## Ti2NbAu (Cmcm)
ML-DFT-r2SCAN results
unscreened plasma energy of free electrons: 3.28 eV

## PdSiIn4 (Cmcm)
ML-DFT-r2SCAN results
unscreened plasma energy of free electrons: 5.25 eV

## CaGa2Bi (P4/mmm)
ML-DFT-r2SCAN results
unscreened plasma energy of free electrons: 6.84 eV

## La3Al11V2Fe33 (P-1)
ML-DFT-r2SCAN results
unscreened plasma energy of free electrons: 2.51 eV

## MnPdAuZn (I-4m2)
ML-DFT-r2SCAN results
unscreened plasma energy of free electrons: 5.84 eV

## Nb5Ru6Ge (Immm)
ML-DFT-r2SCAN results
unscreened plasma energy of free electrons: 3.16 eV

## Lu2Rh17 (R-3m)
ML-DFT-r2SCAN results
unscreened plasma energy of free electrons: 4.27 eV

## La2ScAl12TlCu11 (R3m)
ML-DFT-r2SCAN results
unscreened plasma energy of free electrons: 3.79 eV

## MnPt8Al2 (C2/m)
ML-DFT-r2SCAN results
unscreened plasma energy of free electrons: 3.21 eV

## CuAg4Zn5 (P4/mmm)
ML-DFT-r2SCAN results
unscreened plasma energy of free electrons: 8.98 eV

## Nb14FePt (Cmmm)
ML-DFT-r2SCAN results
unscreened plasma energy of free electrons: 5.21 eV

## SrAu4Zn2 (Cmmm)
ML-DFT-r2SCAN results
unscreened plasma energy of free electrons: 5.77 eV